At the ML-r²SCAN+rVV10 with HSE06 band edges level, the Mg_{Si} defect in MgBa2SiSe4 [I-42m] (remark: further charges may be stable) shows a (0/-) thermodynamic transition level above the valence band edge of 1.31 eV.
According to ML-r²SCAN with HSE06 band edges, the N_{S} defect in Ga2AsS4 [P4/nnc] (remark: further charges may be stable) has a (0/-) thermodynamic transition level above the valence band edge of 0.69 eV.
According to ML-r²SCAN with HSE06 band edges, the Li_{Ca} defect in Sn2CaO3 [C2/c] (remark: further charges may be stable) has a (0/-) thermodynamic transition level above the valence band edge of 0.09 eV.
At the ML-DD-RSH-CAM level, interstitial Nb in ScNbO4 [P2/c] (remark: further charges may be stable) shows a (0/-) thermodynamic transition level above the valence band edge of 5.06 eV.
At the ML-r²SCAN+rVV10 with HSE06 band edges level, the V_{Sc} defect in Cu3Sc3As4 [I-43d] (remark: further charges may be stable) shows a (0/-) thermodynamic transition level above the valence band edge of 0.01 eV.
According to ML-HSE06, the In_{Si} defect in ordered Ge0.5Si0.5 [F-43m] (remark: further charges may be stable) has a (0/-) thermodynamic transition level above the valence band edge of 0.06 eV.
According to ML-r²SCAN with HSE06 band edges, Fe on Ce's site in CeHf3O8 [P1] (remark: further charges may be stable) has a (0/-) thermodynamic transition level above the valence band edge of 1.38 eV.
At the ML-r²SCAN with HSE06 band edges level, the Pt_{Zr} defect in ZrSr6O8 [Fm-3m] (remark: further charges may be stable) shows a (0/-) thermodynamic transition level above the valence band edge of 3.62 eV.
At the ML-HSE06 level, the Mg_{Al} defect in AlSb [P63mc] (remark: further charges may be stable) shows a (0/-) thermodynamic transition level above the valence band edge of 0.04 eV.
According to ML-DD-RSH-CAM, the Fe_{Sr} defect in WMgSr2O6 [P21/c] (remark: further charges may be stable) has a (0/-) thermodynamic transition level above the valence band edge of 5.18 eV.
According to ML-r²SCAN+rVV10 with HSE06 band edges, the Rb_{i} defect in TlRb2As [P21/m] (remark: further charges may be stable) has a (0/-) thermodynamic transition level above the valence band edge of 0.93 eV.
At the ML-DD-RSH-CAM level, the Sc_{Te} defect in AlScTe3 [P-3c1] (remark: further charges may be stable) shows a (0/-) thermodynamic transition level above the valence band edge of 1.32 eV.
According to ML-r²SCAN with HSE06 band edges, the V_{Bi} defect in Bi5O10As [P21/c] (remark: further charges may be stable) has a (0/-) thermodynamic transition level above the valence band edge of 1.32 eV.
At the ML-r²SCAN+rVV10 with HSE06 band edges level, the Mg_{Al} defect in Al2CaTe4 [P4/nbm] (remark: further charges may be stable) shows a (0/-) thermodynamic transition level above the valence band edge of 0.13 eV.
At the ML-HSE06 level, Sb on Ge's site in K2GeSe3 [P-1] (remark: further charges may be stable) shows a (0/-) thermodynamic transition level above the valence band edge of 1.56 eV.
At the ML-r²SCAN with HSE06 band edges level, the V_{Al} defect in AlRbS2 [I-42d] (remark: further charges may be stable) shows a (0/-) thermodynamic transition level above the valence band edge of 1.75 eV.
At the ML-r²SCAN with HSE06 band edges level, the Ir_{Mg} defect in InMg2CuS4 [I-42m] (remark: further charges may be stable) shows a (0/-) thermodynamic transition level above the valence band edge of 1.88 eV.
According to ML-r²SCAN with HSE06 band edges, Li on Ca's site in Ca2TiO4 [Pnma] (remark: further charges may be stable) has a (0/-) thermodynamic transition level above the valence band edge of 1.42 eV.
According to ML-r²SCAN with HSE06 band edges, Li on Zn's site in MgZnSeS [P3m1] (remark: further charges may be stable) has a (0/-) thermodynamic transition level above the valence band edge of 0.59 eV.
At the ML-r²SCAN+rVV10 with HSE06 band edges level, the F_{O} defect in K2C2O4 [P21/c] (remark: further charges may be stable) shows a (0/-) thermodynamic transition level above the valence band edge of 3.75 eV.
According to ML-HSE06, Mg on Ga's site in InGa3P4 [P-43m] (remark: further charges may be stable) has a (0/-) thermodynamic transition level above the valence band edge of 0.05 eV.
According to ML-DD-RSH-CAM, the Hf_{Sn} defect in SnCd2SiP4 [I-4] (remark: further charges may be stable) has a (0/-) thermodynamic transition level above the valence band edge of 2.00 eV.
According to ML-r²SCAN+rVV10 with HSE06 band edges, the P_{S} defect in As2S3 [P21/c] (remark: further charges may be stable) has a (0/-) thermodynamic transition level above the valence band edge of 1.31 eV.
At the ML-HSE06 level, the C_{O} defect in TaGaSr2O6 [I4/m] (remark: further charges may be stable) shows a (0/-) thermodynamic transition level above the valence band edge of 2.76 eV.